Rough figures, taken from calculations and perturbed at random.

Estimated p-type Schottky barrier height for the TiRe/gallium antimonide (110) metal-semiconductor junction (remark: this method failed its lab check) (approximate r2SCAN with HSE06 band edges): -0.08 eV.
For an amorphous TaO1.82N0.45/tungsten disulfide monolayer stack (remark: a learned potential made the glass; this method failed its lab check), the approximate r2SCAN with hybrid band edges valence-band edge of WS2 above that of Ta1O1.82N0.45 is 1.83 eV.
Approximate r²SCAN ΔEm for 3D migration for vacancy-mediated vanadium diffusion on the Ni sublattice in fluorite-type NiSi2 (Fm-3m, #225) (remark: The search reached its limit of time before it had tried every likely hop, so a lower path is likelier than usual; The final single points moved r2SCAN's barrier by +0.37 eV, so it depends on the k-points, or on which electronic state a run finds; In r2SCAN the search met a form with two or more host atoms on other elements' sites, 2.4 eV under the path's top): 2.99 eV.
In the approximate r²SCAN description of the Si0.5Ge0.5/Si(111) interface (remark: the alloy is an ordered stand-in), the valence-band edge of Si0.5Ge0.5 above that of Si is 0.4 eV.
